# Machine-learning estimates for possibly hypothetical materials

| formula | theory | remark | work of adhesion (W<sub>ad</sub>) [J/m2] |
|---|---|---|---|
| Na<sub>2</sub>TeO<sub>3</sub> homobilayer | ML-r²SCAN+rVV10 | this method failed a lab check | 0.327 |
| Ni(OH)<sub>2</sub> homobilayer | ML-r²SCAN+rVV10 | this method failed a lab check | 0.643 |
| FeI<sub>3</sub> homobilayer | ML-r²SCAN+rVV10 | this method failed a lab check | 0.215 |
| WAg<sub>2</sub>S<sub>4</sub> homobilayer | ML-r²SCAN+rVV10 | this method failed a lab check | 0.235 |
| CuCrP<sub>2</sub>Se<sub>6</sub> homobilayer | ML-r²SCAN+rVV10 | this method failed a lab check | 0.275 |
| Pt<sub>2</sub>SbTe<sub>2</sub> homobilayer | ML-r²SCAN+rVV10 | this method failed a lab check | 0.559 |
| Ca<sub>2</sub>CuO<sub>2</sub>Br<sub>2</sub> homobilayer | ML-r²SCAN+rVV10 | this method failed a lab check | 0.274 |
| Cu<sub>2</sub>WS<sub>4</sub> homobilayer | ML-r²SCAN+rVV10 | this method failed a lab check | 0.274 |